Estimates, from a fitted model

# ML-estimated formation enthalpy [eV/atom]; ML-estimated bulk modulus [gigapascals]
Re3C -0.10 394
Ni3V2S8 -0.71 41.1
Y2SeO2 -3.57 114
tetragonal intermetallic Cs4Er (space group I4/m, #87) 0.03 3.31
LuS0.6Se0.4Br -2.15 28.7
Sn2In -0.04 44.9
orthorhombic sodium silver selenide (NaAgSe) (space group Pnma, #62) -0.68 40.1
intermetallic ScTa -0.01 102